Estimated by a model fitted to DFT

ML-r²SCAN+rVV10 predicts that a film of Fm-3m Ag(111) on P2/c MgWO4(110) (remark: this method failed a lab check: work of separation) has an interfacial work of separation of 0.48 J/m2. ML-r²SCAN+rVV10 predicts that a film of Fm-3m Ac(100) on P63/mmc Ru2B3(10-12) has an interfacial work of separation of 3.23 J/m2. ML-r²SCAN+rVV10 gives Cmcm HfGe2(021) on Im-3m W(110) an interfacial work of separation of 3.85 J/m2. ML-r²SCAN+rVV10 gives a film of P63/mmc NiSb(10-10) on Pm-3m ZrRu(110) an interfacial work of separation of 2.68 J/m2. ML-r²SCAN+rVV10 predicts that P4/mmm FePt(001) on P21/m HfSe3(001) (remark: this method failed a lab check: work of separation) has an interfacial work of separation of 2.28 J/m2. ML-r²SCAN+rVV10 gives a film of Im-3m Cs(110) on R-3c InBO3(10-11) (remark: this method failed a lab check: work of separation) an interfacial work of separation of 1.44 J/m2. ML-r²SCAN+rVV10 predicts that I4/m Ti5Se4(100) on F-43m ZnSe(110) (remark: this method failed a lab check: work of separation) has an interfacial work of separation of 0.3 J/m2. ML-r²SCAN+rVV10 predicts that Li(110) bonded to O-terminated PtCoO2(0001) (remark: this method has passed no lab check, and failed one on pairs that react) has an interfacial work of separation of 5.16 J/m2. ML-r²SCAN+rVV10 predicts that a film of Fm-3m ZrO2(111) on P-1 HfZrO4(001) [baddeleyite (001)] has an interfacial work of separation of 1.75 J/m2. ML-r²SCAN+rVV10 gives a film of Imma BaAg2(112) on P42/mnm GeO2(110) (remark: this method failed a lab check: work of separation) an interfacial work of separation of 1.64 J/m2. ML-r²SCAN+rVV10 predicts that a film of Fd-3m LaRh2(100) on P-4m2 AlInP2(112) [zincblende (110)] (remark: this method failed a lab check: work of separation) has an interfacial work of separation of 2.47 J/m2. ML-r²SCAN+rVV10 gives Fm-3m Ir(110) on Fm-3m Rh(111) an interfacial work of separation of 4.98 J/m2. ML-r²SCAN+rVV10 predicts that a film of Fm-3m Pt(110) on Pm-3m ZrRu(100) has an interfacial work of separation of 5.92 J/m2. ML-r²SCAN+rVV10 predicts that a film of Pm-3m TmIn3(100) on Pm-3m HfRu(110) has an interfacial work of separation of 2.93 J/m2. ML-r²SCAN+rVV10 gives a film of Fd-3m NdPt2(100) on Pm-3n V3Ge(100) an interfacial work of separation of 3.8 J/m2. ML-r²SCAN+rVV10 predicts that a film of Fm-3m Pt(100) on Pbam Y4C5(010) has an interfacial work of separation of 4.3 J/m2.